Estimated by a model fitted to DFT

zincblende BAs, (Be_B–La_B) defect complex / ML-HSE / binding energy Eb (Be_B (q = -1) + La_B (q = 0) -> (Be_B-La_B) (q = -1), positive if bound): 0.06 eV